Predictions of a model fitted to DFT for known or invented materials (not first-principles results).

formula	space group	system	method	formation energy [eV]
YAg₂Pd₄	I4/mmm, no. 139	neutral silver vacancy (V_Ag), in the silver-rich limit	ML-r2SCAN	0.91